compound; space group; case; functional; remark; result
Sr2C5Al4; #69; -; ML-r2SCAN meta-GGA; -; bulk resistivity times mean free path along the axis where the product is largest 93 ×10⁻¹⁶ Ω m²
IrPtCo2; #119; -; ML-r2SCAN meta-GGA; -; transport spin polarisation 9 %
MoNbC2; #166; -; ML-r2SCAN meta-GGA; -; absolute DOS spin polarization at EF 1.5 %
Sn3CuSr3; #15; -; ML-r2SCAN meta-GGA; -; product of bulk resistivity and mean free path (ρ0λ) along the optimal axis 26.1 ×10⁻¹⁶ Ω m²
Ir6NpHf5; #71; -; ML-r2SCAN meta-GGA; -; Drude plasma energy (maximum over directions) 3.82 eV
ZnGaY2; #123; -; ML-r2SCAN meta-GGA; -; unscreened Drude plasma frequency ħω_p 3.78 eV
WYN2; #123; -; ML-r2SCAN meta-GGA; -; bulk resistivity times mean free path along the axis where the product is largest 16.0 ×10⁻¹⁶ Ω m²
GeAu2F8; P4/nmm; at 300 K; ML-r2SCAN+rVV10; -; phonon thermal conductivity for a grain size of 100 nm 1.37 W/m·K
ZnCaGe2O6; #15; -; ML-r2SCAN meta-GGA; -; birefringence 0.042
U7Al3Co2Si21Ru7; #12; -; ML-r2SCAN meta-GGA; -; Debye temp. 446 K
PrOCl (praseodymium oxychloride); #129; O_Cl, in the growth that favours it most; ML-r2SCAN+rVV10 with HSE06 band edges; further charges may be stable; formation energy (charge 0, Fermi level at VBM) 1.84 eV
ReRh2C2; #62; -; ML-r2SCAN meta-GGA; -; smallest principal plasma frequency 3.10 eV
BeNaP; #194; -; ML-r2SCAN meta-GGA; -; Debye temperature from the mean phonon frequency 591 K
Hg2Sc5B8; #71; -; ML-r2SCAN meta-GGA; -; Im ε_inter at ħω = 5 eV 7.73
Zr5Al3; P63/mcm; -; ML-r2SCAN meta-GGA; -; Im ε_inter at ħω = 0.5 eV 55
CoLi16Ge8Sb7O40; #4; -; ML-r2SCAN+rVV10; -; highest magnetic moment on any atom 2.44 Bohr magnetons
Pt5Rh6Ta; #65; -; ML-r2SCAN meta-GGA; -; real relative permittivity (n² − k²) at 633 nm -19.0
TbRbS2; #166; -; ML-r2SCAN+rVV10 shifted to the HSE06 gap; -; birefringence (λ = 589 nm) 0.115
TmKTe2; P-421m; at 300 K; ML-r2SCAN+rVV10; -; coherences' conductivity κC as a percentage of total lattice thermal conductivity 4.3
Mn2GeO4 (manganese orthogermanate); #62; -; ML-r2SCAN meta-GGA; -; logarithmic volume derivative of the magnetic moment 0.08
R-3m Sb(0001) on I41/amd TiO2(112); -; -; ML-r2SCAN+rVV10; -; shortest interfacial contact distance 2.98 Å
Ga12SbP11; #8; -; ML-r2SCAN+rVV10; -; vibrational free energy at 100 K 41.6 meV/atom
As6Co5Ge; Immm; -; ML-r2SCAN meta-GGA; -; Im ε_inter at ħω = 2 eV 23.0
MgY3Ca3Se8; #166; -; ML-r2SCAN+rVV10; -; density of electronic states at εF 0.197 per eV per atom
V9NaSiSb3S23; #173; -; ML-r2SCAN meta-GGA; -; highest zone-center longitudinal optical phonon frequency 505 cm^-1
Ba5Sc3; #166; -; ML-r2SCAN meta-GGA; -; D_calc 3.68 g/cm³
BiSn3In; #62; -; ML-r2SCAN+rVV10; -; net magnetic moment μ 0.000 μ_B/atom
Mo17ReS36; Amm2; -; ML-r2SCAN+rVV10; -; highest magnetic moment on any atom 0.49 Bohr magnetons
Ag3PdBi2; #99; -; ML-r2SCAN meta-GGA; -; bulk modulus (K) 77 GPa
RaOHCl; #62; -; ML-r2SCAN meta-GGA; -; Young modulus 34.3 GPa
RbMgH3 (rubidium magnesium hydride); #62; -; ML-r2SCAN meta-GGA; -; vibrational free energy at 600 K 6 meV/atom
Tl2K2CsCl5; #71; -; ML-r2SCAN shifted to the HSE06 gap + spin-orbit coupling; -; index of refraction along c at a wavelength of 589 nm 1.82